Surrogate-model predictions

According to estimated r2SCAN+rVV10, YInO$_{3}$ (10$\bar{1}$0) [P6$_{3}$cm] covered by MoB (001) [I4$_{1}$/amd] (remark: this method failed a lab check: work of separation) has a W$_{sep}$ of 1.6 J/m2.

According to estimated r2SCAN+rVV10, NaI (100) [Fm$\bar{3}$m] covered by AlN (10$\bar{1}$0) [P6$_{3}$mc] has a W$_{sep}$ of 0.5 J/m2.

At the estimated r2SCAN+rVV10 level, P6/mmm YB2(10-10) on Fm-3m TbTe(100) shows a W$_{sep}$ of 1.9 J/m2.

According to estimated r2SCAN+rVV10, TiO$_{2}$ (100) [P4$_{2}$/mnm] covered by PdGe (011) [Pnma] (remark: this method failed a lab check: work of separation) has a W$_{sep}$ of 0.6 J/m2.

According to estimated r2SCAN+rVV10, Fm-3m TaN(100) on R-3m Sb(0001) has a W$_{sep}$ of 1.1 J/m2.

According to estimated r2SCAN+rVV10, P63/mcm Zr5Al3C(10-10) on R-3m KErS2(10-14) (remark: this method failed a lab check: work of separation) has a W$_{sep}$ of 1.1 J/m2.

At the estimated r2SCAN+rVV10 level, Pbcn Rh2S3(010) on F-43m TaRuSb(110) shows a W$_{sep}$ of 3 J/m2.

At the estimated r2SCAN+rVV10 level, YSi$_{2}$ (103) [I4$_{1}$/amd] covered by Ni$_{3}$Sn$_{4}$ (100) [C2/m] shows a W$_{sep}$ of 2.4 J/m2.